ZrWSi in Pnma, (112) surface by ML-DFT-r2SCAN → work function 4.23 eV
amorphous Hf-Sr-O (cation ratio Hf:Sr = 52:48) by ML-r2SCAN+rVV10 (remark: a learned potential made the glass) → Young's modulus 86 GPa
Sc2CuSi (scandium copper silicide) in P21/m, monoclinic by ML-r2SCAN+rVV10 → energy of formation -0.58 eV/atom
Pd6AuIn8 in R-3 by ML-DFT-r2SCAN → plasma frequency 5.51 eV
glassy Ge0.36As0.29Se0.35 by ML-r2SCAN+rVV10 (remark: a learned potential made the glass) → formation energy -0.04 eV/atom
intermetallic Li3Ga7 in R-3m, rhombohedral by ML-DFT-r2SCAN → mean linear thermal expansion at 300 K 25.7 ppm/K
zinc(II) chloride in Ibam, orthorhombic, (010) surface plane by ML-r2SCAN+rVV10 → ionization energy 8.17 eV
Ir(111)/single-layer ZrS2 junction by ML-r2SCAN+rVV10 with HSE06 band edges (remark: this method failed a lab check) → electron barrier 0.67 eV